Surrogate-model predictions

Q: What does surrogate r2SCAN+rVV10 give for bcc Mo(111) deposited on cubic ZnS(111)A (remark: this method failed a lab check: work of separation)?
A: The W_sep is 2.57 J/m2.

Task: estimate the surrogate r2SCAN+rVV10 result for hexagonal BeO(10-10) deposited on trigonal CaI2(0001).
Answer: W_sep 0.26 J/m2

Q: What does surrogate r2SCAN+rVV10 give for cubic Fe4N(111) deposited on tetragonal Sr2ZnN2(001) (remark: this method failed a lab check: work of separation)?
A: The W_sep is 1.69 J/m2.

Q: What does surrogate r2SCAN+rVV10 give for cubic LaSb(100) deposited on monoclinic BiVO4(11-1) (remark: this method failed a lab check: work of separation)?
A: The W_sep is 1.1 J/m2.

Task: estimate the surrogate r2SCAN+rVV10 result for cubic Laves phase ZrW2(110) deposited on orthorhombic Ir2Si(001).
Answer: W_sep 5.81 J/m2

Task: estimate the surrogate r2SCAN+rVV10 result for Pm-3m LaZn(111) on P42/mnm CoGa3(001).
Answer: W_sep 2.85 J/m2

Task: estimate the surrogate r2SCAN+rVV10 result for monoclinic Pt6Si5(001) deposited on TiSi2-type RuAl2(001) (remark: this method failed a lab check: work of separation).
Answer: W_sep 3.39 J/m2

Q: What does surrogate r2SCAN+rVV10 give for β′-TaRu(101) deposited on rhombohedral ScBO3(10-14) (remark: this method failed a lab check: work of separation)?
A: The W_sep is 1.49 J/m2.

Q: What does surrogate r2SCAN+rVV10 give for Pm-3m CsBr(110) on R-3m CuGaO2(01-12)?
A: The W_sep is 0.57 J/m2.

Q: What does surrogate r2SCAN+rVV10 give for orthorhombic CoGe2(110) deposited on monoclinic Ga2O3(100) (remark: this method failed a lab check: work of separation)?
A: The W_sep is 0.85 J/m2.

Task: estimate the surrogate r2SCAN+rVV10 result for hexagonal Cd(10-10) deposited on CsCl-type ThTe(110).
Answer: W_sep 1.31 J/m2

Task: estimate the surrogate r2SCAN+rVV10 result for cubic TiC(100) deposited on orthorhombic Cs2Se3(010) (remark: this method failed a lab check: work of separation).
Answer: W_sep 0.35 J/m2